formula; symmetry; method; result
Li₂Cd₂S₃; C2/m; ML-r²SCAN; total magnetic moment per atom 0.000 μB/atom
Mn₇Cr₂₁Fe₃W; R-3m; ML-r²SCAN; absolute DOS spin polarization at EF 9.4 %
K₆ZnSe₄; P6₃mc; ML-HSE; electronic polarizability 38.6 Å³ per formula unit
Mg₄Pt; I4/mmm; ML-r²SCAN; solar-weighted absorptance of an optically thick sample 22.7 %